Surrogate-model predictions

## Bi(0001) on top of ZrGeTe4(010)
surrogate r2SCAN+rVV10 results
remark: this method failed a lab check: work of separation
work of separation per unit area: 0.3 J/m^2

## P-421c Pd4Se(110) on I41/amd YSi2(001)
surrogate r2SCAN+rVV10 results
work of separation per unit area: 4.4 J/m^2

## Ni(100) on top of Nb3Al2C(100)
surrogate r2SCAN+rVV10 results
work of separation per unit area: 4.4 J/m^2

## V3B4(001) on top of Zr(10-10)
surrogate r2SCAN+rVV10 results
work of separation per unit area: 4.6 J/m^2

## Sc2C(0001) on top of BaI2(001)
surrogate r2SCAN+rVV10 results
remark: this method failed a lab check: work of separation
work of separation per unit area: 0.8 J/m^2

## Au(111) on Zr-ended Zr2SnC(0001) (211 MAX structure)
surrogate r2SCAN+rVV10 results
remark: this method has passed no lab check, and failed one on pairs that react
interface separation energy: 3.9 J/m^2

## Fm-3m Ni(110) on Pnma SnS(100)
surrogate r2SCAN+rVV10 results
remark: this method failed a lab check: work of separation
work of separation per unit area: 1.8 J/m^2

## Mo3B2(100) on top of ZrSiO4(110)
surrogate r2SCAN+rVV10 results
remark: this method failed a lab check: work of separation
work of separation per unit area: 1.4 J/m^2

## Y2C(10-14) on top of PtSn(10-10)
surrogate r2SCAN+rVV10 results
work of separation per unit area: 2 J/m^2

## Ta(110)/BeAl2O4(101)
surrogate r2SCAN+rVV10 results
remark: this method failed a lab check: a work of adhesion's change between two substrates
interface separation energy: 2.2 J/m^2

## MgSiN2(100) on top of K2PdCl4(111)
surrogate r2SCAN+rVV10 results
work of separation per unit area: 0.6 J/m^2

## RbI(100) on top of Th3P4(110)
surrogate r2SCAN+rVV10 results
work of separation per unit area: 0.3 J/m^2

## Ru(0001)/CaTiO3(001)
surrogate r2SCAN+rVV10 results
remark: this method failed a lab check: a work of adhesion's change between two substrates
interface separation energy: 1.3 J/m^2

## LaPt2(111) on top of YbIn(111)
surrogate r2SCAN+rVV10 results
work of separation per unit area: 2.5 J/m^2

## TiS3(10-1) on top of KAuO2(011)
surrogate r2SCAN+rVV10 results
work of separation per unit area: 0.5 J/m^2

## Cu3Al(100) on top of W2C(010)
surrogate r2SCAN+rVV10 results
work of separation per unit area: 4 J/m^2

## Cu6Sn5(100) on top of LaMg(100)
surrogate r2SCAN+rVV10 results
work of separation per unit area: 2.3 J/m^2

## Ru(0001) on top of Ba2ZnN2(110)
surrogate r2SCAN+rVV10 results
remark: this method failed a lab check: work of separation
work of separation per unit area: 2.2 J/m^2

## MnSb(10-10) on top of CuGaTe2(110)
surrogate r2SCAN+rVV10 results
remark: this method failed a lab check: work of separation
work of separation per unit area: 1 J/m^2

## Pm-3m LaCd(110) on Pm-3n V3Si(110)
surrogate r2SCAN+rVV10 results
work of separation per unit area: 2.8 J/m^2

## InBr(010) on top of Si(111)
surrogate r2SCAN+rVV10 results
work of separation per unit area: 1.1 J/m^2

## Fm-3m LaMg3(111) on Pm-3n V3Ge(110)
surrogate r2SCAN+rVV10 results
work of separation per unit area: 2.9 J/m^2

## Pt(110) on top of ScSe(100)
surrogate r2SCAN+rVV10 results
work of separation per unit area: 3.2 J/m^2

## RbHoSe2(11-20) on top of LaCuO2(01-12)
surrogate r2SCAN+rVV10 results
work of separation per unit area: 0.9 J/m^2